Au(111)/Al₂SiO₅(001) (andalusite type) interface by ML-r²SCAN+rVV10 (remark: this method failed a lab check) → work of separation 0.67 J m⁻²
K(110)/TiC(001) (rock salt type) interface by ML-r²SCAN+rVV10 (remark: this method failed a lab check) → work of separation 0.77 J m⁻²
Ta(110)/Al-terminated Nb₂AlC(0001) (211 MAX type) interface by ML-r²SCAN+rVV10 (remark: this method failed a lab check) → work of separation 4.31 J m⁻²
TiAl(101)/MoN(0001) (δ-MoN type) interface by ML-r²SCAN+rVV10 (remark: this method failed a lab check) → work of separation 4.80 J m⁻²
Ag(001)/BeO(101̄0) (wurtzite type) interface by ML-r²SCAN+rVV10 (remark: this method failed a lab check) → work of separation 0.56 J m⁻²
Al₃Sc(111)/SrVO₃(110) (cubic perovskite type) interface by ML-r²SCAN+rVV10 (remark: this method failed a lab check) → work of separation 1.60 J m⁻²
Ru(0001)/B-terminated ReB₂(0001) (rhenium diboride type) interface by ML-r²SCAN+rVV10 (remark: this method failed a lab check) → work of separation 4.17 J m⁻²
Sb(0001)/Li₂O(110) (antifluorite type) interface by ML-r²SCAN+rVV10 (remark: this method failed a lab check) → work of separation 0.35 J m⁻²
Pt(001)/Na₂O(111) (antifluorite type) interface by ML-r²SCAN+rVV10 (remark: this method failed a lab check) → work of separation 0.92 J m⁻²
Au(111)/Ga-terminated Ti₂GaC(0001) (211 MAX type) interface by ML-r²SCAN+rVV10 (remark: this method failed a lab check) → work of separation 2.54 J m⁻²
CuZn(110) on LiF(001) (rock salt structure) by ML-r²SCAN+rVV10 (remark: this method failed a lab check) → work of separation 0.31 J m⁻²
Zn(0001)/LaScO₃(001) (orthorhombic perovskite type) interface by ML-r²SCAN+rVV10 (remark: this method failed a lab check) → work of separation 0.85 J m⁻²
Mg(0001)/PbWO₄(001) (scheelite type) interface by ML-r²SCAN+rVV10 (remark: this method failed a lab check) → work of separation 0.77 J m⁻²
NiAl(110) on KMgF3(110) (cubic perovskite structure) by ML-r²SCAN+rVV10 (remark: this method failed a lab check) → work of separation 0.61 J m⁻²
Ir(001)/Mo-terminated SrMoO₃(001) (cubic perovskite type) interface by ML-r²SCAN+rVV10 (remark: this method failed a lab check) → work of separation 3.20 J m⁻²
Cr(110) on MoN-ended MoN(11−20) (δ-MoN structure) by ML-r²SCAN+rVV10 (remark: this method failed a lab check) → work of separation 4.09 J m⁻²
RuAl(110)/LaGaO₃(120) (orthorhombic perovskite type) interface by ML-r²SCAN+rVV10 (remark: this method failed a lab check) → work of separation 1.60 J m⁻²
Sb(0001) on W-ended WC(0001) (tungsten carbide structure) by ML-r²SCAN+rVV10 (remark: this method failed a lab check) → work of separation 1.70 J m⁻²
Sn(100) on HfSiO4(101) (zircon structure) by ML-r²SCAN+rVV10 (remark: this method failed a lab check) → work of separation 0.75 J m⁻²
Ce(001)/Mo-terminated Mo₂B(001) (CuAl2 type) interface by ML-r²SCAN+rVV10 (remark: this method failed a lab check) → work of separation 3.52 J m⁻²
Co(0001)/MoC(101̄1) (tungsten carbide type) interface by ML-r²SCAN+rVV10 (remark: this method failed a lab check) → work of separation 3.94 J m⁻²
Rh(111)/SrVO₃(110) (cubic perovskite type) interface by ML-r²SCAN+rVV10 (remark: this method failed a lab check) → work of separation 1.45 J m⁻²
Tl(0001)/Ti₂N(101) (anti-rutile type) interface by ML-r²SCAN+rVV10 (remark: this method failed a lab check) → work of separation 1.83 J m⁻²
Al₃Sc(111)/IrSi(011) (MnP type) interface by ML-r²SCAN+rVV10 (remark: this method failed a lab check) → work of separation 2.89 J m⁻²
Au(001)/BeO(101̄0) (wurtzite type) interface by ML-r²SCAN+rVV10 (remark: this method failed a lab check) → work of separation 0.61 J m⁻²
CuZn(110)/Si₂N₂O(110) (sinoite type) interface by ML-r²SCAN+rVV10 (remark: this method failed a lab check) → work of separation 1.58 J m⁻²
CuZn(110)/LaScO₃(010) (orthorhombic perovskite type) interface by ML-r²SCAN+rVV10 (remark: this method failed a lab check) → work of separation 1.31 J m⁻²
Pb(001)/VSi₂(112̄1) (C40 type) interface by ML-r²SCAN+rVV10 (remark: this method failed a lab check) → work of separation 1.25 J m⁻²
RuAl(110)/N-terminated Ta₂N(112̄1) (ε-Fe2N type) interface by ML-r²SCAN+rVV10 (remark: this method failed a lab check) → work of separation 3.17 J m⁻²
CuPd(110)/WSi₂(001) (molybdenum disilicide type) interface by ML-r²SCAN+rVV10 (remark: this method failed a lab check) → work of separation 3.95 J m⁻²
La(001) on Ti-ended Ti2SnC(0001) (211 MAX structure) by ML-r²SCAN+rVV10 (remark: this method failed a lab check) → work of separation 2.66 J m⁻²
Pt(111)/LaInO₃(100) (orthorhombic perovskite type) interface by ML-r²SCAN+rVV10 (remark: this method failed a lab check) → work of separation 1.67 J m⁻²